Estimates, from a fitted model

For each compound: ML-estimated fundamental band gap [eV]; ML-estimated melting temperature [K]; ML-estimated high-frequency permittivity; ML-estimated thermal conductivity k [W m⁻¹ K⁻¹]; ML-estimated hardness [GPa]
Y0.995La0.005PO4: 8.6 1920 3.06 10 7.9
Bi2Mo0.9W0.1O6: 2.6 1183 6.0 1.9 3.81
CuIn0.76Al0.24Se2: 1.3 1251 7.6 2.6 2.40
Pr0.95Ce0.05H2.9: 1.9 1323 8.1 3.2 5.4
PH4HgCl3: 4.2 333 3.36 0.66 0.68
Na2Ga2SiSe6: 2.9 923 4.99 1.0 2.35
Ti3Zn3H6C6N10: 3.0 807 3.90 2.7 3.40
CdAs2S4: 2.1 750 7.1 1.3 0.92
Cs2Sn2Hg3S8: 2.6 923 5.1 0.49 1.15
CsPb2Cl1.4Br3.6: 3.8 718 4.25 0.29 0.328
V2Ir0.75Pt0.25Se7: 0.50 1150 14.3 2.0 2.19
Ba2HoNbSe6: 1.0 1689 8.1 0.56 2.43
Ba0.3Pb0.7Se: 1.2 1291 11.7 0.69 0.95
CsEr2Ag3O5: 2.9 1538 4.58 1.7 4.10
YbHoSeO2: 2.4 2072 5.3 3.7 5.6
Ge0.05Pb0.95Se0.91S0.09: 0.27 1235 21.3 1.1 0.54
Al0.14B0.86N: 5.8 1755 3.95 37 30.1
BS4V (Ibam, #72): 1.6 942 6.0 4.8 2.82
P42/mnm Al0.08Sn0.92O2: 4.0 2078 3.92 51 12.6
Sr0.6Ba2.4ZrS5: 2.2 1862 5.5 0.77 2.86
strontium arsenide: 1.2 1797 7.9 1.5 1.99
Na6PS5I: 3.2 1019 3.52 0.9 1.16
CaZnPIr4F13: 2.6 915 2.90 1.6 4.40
Ag0.88Y0.815Ge0.17S1.8Se0.2: 2.1 1348 6.5 0.59 2.34
Zn5PdO7: 2.1 1515 5.3 3.3 7.0
SnGe2.7Si0.3Te4: 0.57 783 31.3 1.0 0.98
AsFe(BiO3)2 (R3c, #161): 1.9 1104 4.90 1.5 3.92
Y2.25Ho0.75Al5O12: 6.6 2174 3.31 7.0 14.8
La2O5: 3.6 1853 4.22 2.5 5.8
TbGa2As2: 0.39 1468 14.4 3.9 4.25
Li0.5Na0.5Cu3TiSe4: 1.8 1172 6.4 1.4 2.85
TlSbS1.96Se0.04: 1.7 736 9.2 0.79 0.369